# Neural-network predictions for materials that may not exist (not first-principles results)

compound & symmetry & functional & reflectivity for light of wavelength 450 nm [%] \\
\hline
ZrScTa3Pd2C6 & R3m & ML-DFT-r2SCAN & 42.7 \\
orthorhombic Zr$_2$TiC$_3$ & #62 & ML-DFT-r2SCAN & 42.2 \\